In0.625Ga0.375P/In0.75Ga0.25As0.0625P0.9375, (001) orientation, at the in-plane lattice constant of InP was studied in ML-HSE06 with spin–orbit coupling (remark: this method failed a lab check), where its hole barrier from the first layer into the second equals 0.03 eV.

In0.3125Al0.625Ga0.0625As0.625P0.375/In0.875Al0.125P, (110) orientation, at the in-plane lattice constant of GaAs was studied in ML-HSE06 with spin–orbit coupling (remark: this method failed a lab check), where its hole barrier from the first layer into the second equals -0.04 eV.

Within ML-HSE06 with spin–orbit coupling, In0.3125Al0.375Ga0.3125N/AlN, (0001) orientation, at the in-plane lattice constant of AlN (remark: this method failed a lab check) is found to have a hole barrier from the first layer into the second of 0.98 eV.

Within ML-HSE06 with spin–orbit coupling, In0.75Al0.25As/GaP0.25Sb0.75, (001) orientation, at the in-plane lattice constant of InP (remark: this method failed a lab check) is found to have a hole barrier from the first layer into the second of -0.60 eV.

Zn0.3125Cd0.6875S0.25Se0.5625Te0.1875/Hg0.3125Zn0.6875S0.5Se0.125Te0.375, (001) orientation, at the in-plane lattice constant of InP was studied in ML-HSE06 with spin–orbit coupling (remark: this method failed a lab check), where its hole barrier from the first layer into the second equals -0.22 eV.

GaP/Al0.8125Ga0.1875As0.125P0.875 on InSb(001) was studied in ML-HSE06 with spin–orbit coupling (remark: this method failed a lab check), where its hole barrier from the first layer into the second equals 0.35 eV.

Hg0.375Zn0.625Te/CdTe, (001) orientation, at the in-plane lattice constant of MgS0.25Te0.75 was studied in ML-HSE06 with spin–orbit coupling (remark: this method failed a lab check), where its hole barrier from the first layer into the second equals 0.10 eV.

Within ML-HSE06 with spin–orbit coupling, In0.0625Al0.875Ga0.0625As/In0.5Al0.5As, (001) orientation, at the in-plane lattice constant of GaAs (remark: this method failed a lab check) is found to have a hole barrier from the first layer into the second of -0.34 eV.

In0.9375Al0.0625As/In0.9375Al0.0625P, (001) orientation, at the in-plane lattice constant of In0.375Ga0.625As was studied in ML-HSE06 with spin–orbit coupling (remark: this method failed a lab check), where its hole barrier from the first layer into the second equals 0.61 eV.

Within ML-HSE06 with spin–orbit coupling, Al0.5625Ga0.4375As/In0.6875Ga0.3125P, (110) orientation, at the in-plane lattice constant of GaAs (remark: this method failed a lab check) is found to have a hole barrier from the first layer into the second of 0.05 eV.

In0.625Ga0.375P/GaAs0.5Sb0.5 on Si0.3125Ge0.6875(001) was studied in ML-HSE06 with spin–orbit coupling (remark: this method failed a lab check), where its hole barrier from the first layer into the second equals -1.03 eV.

In0.625Ga0.375As0.6875P0.3125/In0.9375Ga0.0625As on InP(001) was studied in ML-HSE06 with spin–orbit coupling (remark: this method failed a lab check), where its hole barrier from the first layer into the second equals -0.23 eV.

Cd0.125Mg0.875Se0.875Te0.125/AlAs0.375Sb0.625, (001) orientation, at the in-plane lattice constant of GaSb was studied in ML-HSE06 with spin–orbit coupling (remark: this method failed a lab check), where its hole barrier from the first layer into the second equals -1.58 eV.

Al0.75Ga0.25P/GaAs0.8125Sb0.1875, (001) orientation, at the in-plane lattice constant of GaP was studied in ML-HSE06 with spin–orbit coupling (remark: this method failed a lab check), where its hole barrier from the first layer into the second equals -1.49 eV.

Within ML-HSE06 with spin–orbit coupling, GaN/In0.25Al0.375Ga0.375N, (0001) orientation, at the in-plane lattice constant of AlN (remark: this method failed a lab check) is found to have a hole barrier from the first layer into the second of -0.07 eV.

Within ML-HSE06 with spin–orbit coupling, InAs/Al0.9375Ga0.0625Sb on InP0.875Sb0.125(001) (remark: this method failed a lab check) is found to have a hole barrier from the first layer into the second of -0.32 eV.